Machine-learning estimates, not calculations

Pnma NiSi(111) on Immm Rb2PtS2(011); ML-r2SCAN+rVV10 (remark: this method failed a lab check: work of separation); work of separation: 0.97 J/m2
fcc Pd(111) on a cubic TmAu(110) substrate; ML-r2SCAN+rVV10; work of separation: 3.95 J/m2
rock-salt MgO(100) on an orthorhombic Sr₃As₄(010) substrate; ML-r2SCAN+rVV10; work of separation: 0.43 J/m2
hexagonal ScB₂(112̄0) on a hexagonal Nb₅N₆(101̄0) substrate; ML-r2SCAN+rVV10; work of separation: 3.91 J/m2
cubic YIr₂(111) on a rutile RuO₂(110) substrate; ML-r2SCAN+rVV10; work of separation: 3.76 J/m2
cubic LaSe(100) on a B1 NaI(100) substrate; ML-r2SCAN+rVV10 (remark: this method failed a lab check: work of separation); work of separation: 0.78 J/m2
PtSi(111) (MnP type) covered by Cu(001); ML-r2SCAN+rVV10 (remark: this method has passed no lab check, and failed one on pairs that react); work of separation: 2.94 J/m2
Pm-3m Ti3AlC(111) on I4/mmm VNi3(112); ML-r2SCAN+rVV10; work of separation: 4.9 J/m2
ScB₂(101̄1) (aluminium diboride type) covered by Al(001); ML-r2SCAN+rVV10 (remark: this method has passed no lab check, and failed one on pairs that react); work of separation: 2.52 J/m2
tetragonal TaP(001) on a rhombohedral Ba₂PCl(101̄4) substrate; ML-r2SCAN+rVV10 (remark: this method failed a lab check: work of separation); work of separation: 1.78 J/m2
hexagonal Cr₂AlC(101̄0) on a trigonal Ni₂In₃(011̄1) substrate; ML-r2SCAN+rVV10; work of separation: 1.96 J/m2
cubic LuRh₂(110) on a cubic TmMg(100) substrate; ML-r2SCAN+rVV10; work of separation: 3.9 J/m2